# Approximate values from a learned model

formula; theory; remark; work of separation W_sep [J/m2]
CoAl(110) bonded to TiO2(001) (brookite structure); ML-r2SCAN+rVV10; this method failed a lab check; 1.4